Predictions of a model fitted to DFT for materials that may not exist (not simulated directly).

With ML-r2SCAN+U, we obtain for Ca2OSe in Cc (at 300 K) a volumetric specific heat at constant volume of 1.7 MJ/(m³ K).

Calculations on Ge3Ag4Si3O12S in P-43n (at 300 K) with ML-r2SCAN+U yield a volumetric specific heat at constant volume of 1.9 MJ/(m³ K).

Calculations on Ba7Te2PbS6 in C2/c (at 300 K) with ML-r2SCAN+rVV10 yield a volumetric specific heat at constant volume of 1.2 MJ/(m³ K).

With ML-r2SCAN meta-GGA, we obtain for ZnSbPO$_{6}$ in P-31c (at a temperature of 300 K) a volumetric specific heat at constant volume of 2.7 MJ/(m³ K).